Estimates from a network trained on simulations for real and hypothetical materials (not first-principles results)

Cs2W3Se9(MoSe3) in P31c / ML-r²SCAN / vibrational free energy (200 K): -2 meV/atom
La10Sc10Ta16Ag8B in P222 / ML-r²SCAN / interband ε2 (1.5 eV): 30
Rb2YScSi4O12 in C2/c / ML-r²SCAN / estimated least direct gap: 5.5 eV
vanadium monoboride (111)/palladium(001) interface / ML-r2SCAN+rVV10 / spacing: 1.6 Å